Learned estimates of DFT results for real and hypothetical materials (not calculations).

Calculations on ZnAg₅Zr₆ [P4₂/mmc, no. 131] with ML-r2SCAN meta-GGA yield a daylight transmittance of a 10 nm film of 30 %.
Calculations on YCuZnIn [F-43m] with ML-r2SCAN meta-GGA yield a daylight transmittance of a 10 nm film of 18 %.